# Properties predicted by machine learning for materials that may not exist (not first-principles results)

We ran ML-DFT-r2SCAN on Sn<sub>2</sub>P (space group Pnma) (remark: probably metallic, and in good metals electrons carry most of the heat) and found that its κ<sub>min</sub> is 0.497 W m-1 K-1.

We ran ML-r2SCAN+rVV10 on Ba<sub>3</sub>SiI<sub>2</sub> (space group Fddd) and found that its κ<sub>min</sub> is 0.284 W m-1 K-1.

When FeLaSe<sub>4</sub> (space group P2/m) is calculated with ML-DFT-r2SCAN (remark: probably metallic, and in good metals electrons carry most of the heat), the κ<sub>min</sub> is 0.407 W m-1 K-1.

When Zr3CoRu2 (space group Cmmm) is calculated with ML-DFT-r2SCAN (remark: probably metallic, and in good metals electrons carry most of the heat), the κ<sub>min</sub> is 0.97 W m-1 K-1.

When Nd2PdCuZn4 (space group Amm2) is calculated with ML-DFT-r2SCAN (remark: probably metallic, and in good metals electrons carry most of the heat), the κ<sub>min</sub> is 0.611 W m-1 K-1.

We ran ML-DFT-r2SCAN on Pt8Sn (space group P-31m) (remark: probably metallic, and in good metals electrons carry most of the heat) and found that its κ<sub>min</sub> is 0.644 W m-1 K-1.

We ran ML-r2SCAN+rVV10 on TiNiCu (space group Pnma) (remark: probably metallic, and in good metals electrons carry most of the heat) and found that its κ<sub>min</sub> is 1.17 W m-1 K-1.

When TiCoPtAg (space group F-43m) is calculated with ML-DFT-r2SCAN (remark: probably metallic, and in good metals electrons carry most of the heat), the κ<sub>min</sub> is 0.832 W m-1 K-1.

When C<sub>16</sub>H<sub>12</sub>Cl<sub>2</sub>HgN<sub>4</sub>O<sub>2</sub> (space group P-1) is calculated with ML-r2SCAN+rVV10, the κ<sub>min</sub> is 0.698 W m-1 K-1.

We ran ML-DFT-r2SCAN on CuSbNbO<sub>6</sub> (space group C2/c) and found that its κ<sub>min</sub> is 1.24 W m-1 K-1.

When Nb<sub>6</sub>CoAl (space group Pm-3) is calculated with ML-DFT-r2SCAN (remark: probably metallic, and in good metals electrons carry most of the heat), the κ<sub>min</sub> is 1.03 W m-1 K-1.

We ran ML-DFT-r2SCAN on La3Pt4As2 (space group C2/m) (remark: probably metallic, and in good metals electrons carry most of the heat) and found that its κ<sub>min</sub> is 0.520 W m-1 K-1.

We ran ML-DFT-r2SCAN on Ba<sub>2</sub>La<sub>8</sub>CoP<sub>2</sub>Ir<sub>5</sub> (space group C2/m) (remark: probably metallic, and in good metals electrons carry most of the heat) and found that its κ<sub>min</sub> is 0.357 W m-1 K-1.

When Al<sub>6</sub>PS (space group R32) is calculated with ML-DFT-r2SCAN (remark: probably metallic, and in good metals electrons carry most of the heat), the κ<sub>min</sub> is 1.12 W m-1 K-1.

When SrZr<sub>2</sub>Te<sub>2</sub> (space group P4/mbm) is calculated with ML-r2SCAN+rVV10 (remark: probably metallic, and in good metals electrons carry most of the heat), the κ<sub>min</sub> is 0.569 W m-1 K-1.

We ran ML-DFT-r2SCAN on Mo5RhIr4 (space group P4/mmm) (remark: probably metallic, and in good metals electrons carry most of the heat) and found that its κ<sub>min</sub> is 1.21 W m-1 K-1.

When BaMgZr<sub>2</sub>Ge<sub>2</sub>Ir<sub>5</sub> (space group Immm) is calculated with ML-DFT-r2SCAN (remark: probably metallic, and in good metals electrons carry most of the heat), the κ<sub>min</sub> is 0.721 W m-1 K-1.

We ran ML-DFT-r2SCAN on Sr<sub>12</sub>Ag<sub>6</sub>Al (space group Im-3) (remark: probably metallic, and in good metals electrons carry most of the heat) and found that its κ<sub>min</sub> is 0.299 W m-1 K-1.

We ran ML-r2SCAN+rVV10 on Ag<sub>2</sub>BiInS<sub>4</sub> (space group Pmn2<sub>1</sub>) and found that its κ<sub>min</sub> is 0.376 W m-1 K-1.

We ran ML-r2SCAN+rVV10 on C<sub>13</sub>H<sub>11</sub>LaO<sub>2</sub> (space group P2<sub>1</sub>) and found that its κ<sub>min</sub> is 0.97 W m-1 K-1.

When Mn<sub>3</sub>Sn<sub>2</sub>Ge (space group Cm) is calculated with ML-DFT-r2SCAN (remark: probably metallic, and in good metals electrons carry most of the heat), the κ<sub>min</sub> is 0.696 W m-1 K-1.

We ran ML-DFT-r2SCAN on BaMg<sub>5</sub>Zn<sub>10</sub> (space group Fdd2) (remark: probably metallic, and in good metals electrons carry most of the heat) and found that its κ<sub>min</sub> is 0.777 W m-1 K-1.

When AcScMoO<sub>6</sub> (space group P312) is calculated with ML-DFT-r2SCAN, the κ<sub>min</sub> is 1.09 W m-1 K-1.

We ran ML-DFT-r2SCAN on FeCo<sub>2</sub>PdN (space group R-3m) (remark: probably metallic, and in good metals electrons carry most of the heat) and found that its κ<sub>min</sub> is 1.40 W m-1 K-1.